Formula, Symmetry, System, Functional, Remark, Result
Mg2O(CN2), R-3m, -, ML-r²SCAN+rVV10, -, effective mass of a hole (m*h) 1.9 mₑ
BeGa2GeP4, I2_13, "P vacancy (VP), in the growth limit that most favours this defect", ML-r²SCAN with HSE06 band edges, further charges may be stable, E_form (EF at midgap) 2.3 eV
K2BiCl5, Pnma, -, ML-r²SCAN, -, r2SCAN high-frequency relative permittivity 3.2
tetragonal Si3Ge(210) [diamond structure (310)]/rhombohedral lanthanum aluminate (10-14) stack, -, -, ML-r²SCAN+rVV10 with HSE06 band edges, -, VBO (Si3Ge relative to LaAlO3) 4.3 eV
Cr2Ti6O15, P-1, -, ML-r²SCAN+U, -, effective mass of a hole (m*h) 17 mₑ
"a-SiO2/(Tb,Mg)Ox/a-HfO2 (Tb:Mg = 50:50 in the interlayer)", -, -, ML-r²SCAN, a learned potential made the glass; this method failed a lab check; the HfO2 is largely crystalline, threshold voltage shift ΔVth -0.39 V
ML antimonene supported on ruthenium(11-20), -, -, ML-r²SCAN+rVV10, -, unrelaxed W_sep 4.7 J/m^2
Au2Ga deposited on diamond(111), -, -, ML-r²SCAN, -, interfacial energy γ 3.3 J/m^2
Ba2ScTaS6, P2_1/c, C-for-S substitution (CS), ML-DD-RSH-CAM, further charges may be stable, ε(+1/0) − Ev 1.4 eV
AgOF2(100) slab, C2, from the bulk band edges, ML-r²SCAN+rVV10, -, ionisation energy 7.5 eV
InSbO4, P2_1/c, evaluated at temperature T = 300 K, ML-r²SCAN, -, isotope-pure lattice thermal conductivity (LTC) 20 W/mK
Sr2HfO4, P4_2/ncm, -, ML-r²SCAN, -, "lattice contribution to the thermal conductivity at 300 K (directional average, single isotope per element, r2SCAN + BTE) 2.2 W/mK"
Li3Pr2AgBr10, Pc, -, ML-r²SCAN+rVV10, -, effective mass of a hole (m*h) 4 mₑ
"strontium stannate/YLuO3 heterojunction, coherently strained to (001)-oriented BaSnO3", -, -, an ML model of a dielectric-dependent hybrid + spin-orbit coupling, this method failed a lab check, CBO (YLuO3 relative to SrSnO3) 3.2 eV
Yb2AsTe, R-3m, -, ML-r²SCAN+rVV10, -, rigidity modulus 39 GPa
La15Cu16SnO48, P1, -, ML-r²SCAN+U, -, rigidity modulus 70 GPa